Surrogate-model predictions

Calculations on a pair made of an interstitial copper atom and scandium incorporated on the gallium sublattice (Cu_i–Sc_Ga) in wurtzite gallium nitride with ML-predicted HSE06 hybrid DFT (remark: shallow levels aren't counted) yield a transition level above valence band (+1/-1) of 3.08 eV. With ML-estimated HSE06 hybrid DFT, we obtain for a pair made of a substitutional strontium dopant and a substitutional boron dopant (Sr_Ge–B_Ge) in diamond-cubic germanium [Fd-3m] a binding energy (positive if they attract) (B_Ge(-1) + Sr_Ge(+1) → B_Ge–Sr_Ge(0)) of 0.85 eV. With ML-predicted r2SCAN meta-GGA, we obtain for interstitial cobalt (Co_i) diffusion in monoclinic hafnium oxide [P2_1/c] (1+ charge state) a migration barrier of 2.95 eV. With estimated HSE06 hybrid DFT, we obtain for a pair made of sodium incorporated on the aluminum sublattice and boron incorporated on the aluminum sublattice (Na_Al–B_Al) in wurtzite aluminum nitride a binding energy (positive if they attract) (B_Al(+1) + Na_Al(0) → B_Al–Na_Al(+1)) of 1 eV. With surrogate HSE06 hybrid DFT, we obtain for Ag on Si's site next to interstitial N in 4H-SiC [P63mc] (remark: shallow levels aren't counted) a transition level above valence band (-1/-2) of 1.97 eV. With estimated HSE06 hybrid DFT, we obtain for a pair made of an interstitial manganese atom and arsenic incorporated on the aluminum sublattice (Mn_i–As_Al) in α-alumina a binding energy (positive if they attract) (As_Al(-1) + Mn_i(0) → As_Al–Mn_i(-1)) of 2.21 eV. With ML-estimated HSE06 hybrid DFT, we obtain for a pair made of an interstitial nitrogen atom and an interstitial carbon atom (N_i–C_i) in zincite (zinc oxide) a binding energy (positive if they attract) (C_i(+1) + N_i(0) → C_i–N_i(+1)) of 2.71 eV. With ML-estimated HSE06 hybrid DFT, we obtain for a pair made of the oxygen self-interstitial and strontium incorporated on the gallium sublattice (O_i–Sr_Ga) in beta-gallium oxide [C2/m] (remark: shallow levels aren't counted) a transition level above valence band (0/-1) of 2 eV. With estimated HSE06 hybrid DFT, we obtain for diffusion of the Co_Si-V_Si complex in diamond-cubic silicon [Fd-3m] (1+ charge state) a migration barrier of 1.44 eV. Calculations on interstitial copper (Cu_i) diffusion in hexagonal boron nitride [P6_3/mmc] (1- charge state) with estimated r2SCAN meta-GGA yield a migration barrier of 0.12 eV. Calculations on As on O's site next to Ti on Zr's site in monoclinic ZrO2 [P21/c] with estimated HSE06 hybrid DFT (remark: shallow levels aren't counted) yield a transition level above valence band (+1/-1) of 2.55 eV. Calculations on a pair made of an interstitial hydrogen atom and beryllium incorporated on the indium sublattice (H_i–Be_In) in c-indium oxide with surrogate HSE06 hybrid DFT (remark: shallow levels aren't counted) yield a transition level above valence band (+1/0) of 0.69 eV.